Approximate values: calculated results with some random noise added.

At the approximate HSE06 level, the interface segregation energy E_seg with respect to bulk Si for Sb in place of Ge or Si at the interface of Ge on Si(111) (1.95×10¹⁴ per cm²) is about 0.03 eV.
For the P dopant occupying Si site 1 in layer 3 of an amorphous Ti₀.₃₃(Si,Ge)0.67 contact to Si₀.₅Ge₀.₅ (3 Ge and 1 Si nearest neighbors, sample 4), approximate r²SCAN (VASP, relaxed) gives the electron barrier height shift as about -0.30 eV.
Using approximate r²SCAN+rVV10, we find that the ideal work of separation for RaF₂(111) covered by TaB(010) (remark: this method failed a lab check: work of separation) is 1.59 J/m².
If approximate r2SCAN is used for migration of the Pt interstitial in zinc-blende gallium monophosphide (charge state 0), the resulting migration barrier in all three dimensions is about 1.2 eV.
If approximate HSE06 is used for a Mg-on-Si substitution in α-quartz silicon(IV) oxide, the resulting double acceptor level (−1/−2) above Ev is about 3.27 eV.
For a C–F defect pair (C_O–F_O) in monoclinic zirconium(IV) oxide, we find the approximate r2SCAN minimum energy found with respect to the nearest pair for charge -1 and defect–defect distance 4.04 Å to be 0.3 eV.
The value we adopt for the approximate r²SCAN (VASP, relaxed, k points: 4, spin orbit: False) electron barrier height shift of sample 3 of the contact of amorphous Mo₀.₃₃Si₀.₆₇ on silicon with Si replaced by Sn at plane 3, site 1 (4 Si neighbours) is -0.17 eV.
Method: approximate r2SCAN; property: E(Si site, 7th Si atomic layer) − E(main interface site); structure: Te in place of Si at the interface of GaP on Si(001) (1.69×10¹⁴ per cm²); value: about 0.17 eV.
With the approximate HSE06 functional, the Eb (energy released on pairing) for neutral pair from neutral constituents for C on O's site next to La on Hf's site in HfO2 (Pca21) works out to about 3.5 eV.
The approximate HSE06 prediction for the Eb (energy released on pairing) for neutral pair from neutral constituents of an As–F defect pair (As_Si–Fᵢ) in diamond cubic elemental silicon (Fd3̄m, no. 227) is about 1.19 eV.
As for an Al–La defect pair (Al_Ti–La_Sr) in antiferrodistortive strontium titanium trioxide (remark: sensitive to the host's soft mode; the perfect host can distort, which the reference lacks), the Eb (energy released on pairing) for neutral pair from neutral constituents with approximate HSE06 comes out at about 2.62 eV.
Method: approximate r2SCAN; property: segregation energy E_seg from the In₀.₂₅Ga₀.₇₅As interior; structure: interfacial As-site O in the In₀.₂₅Ga₀.₇₅As/GaAs(001) heterostructure (impurity sheet density 1.56×10¹⁴ cm⁻²); value: 0.05 eV.
In the case of the CaMoO₄(001)/GeAsSe(001) interface, the valence band offset (CaMoO₄ relative to GeAsSe) from approximate r²SCAN+rVV10 with HSE06 band edges is about -2.64 eV.
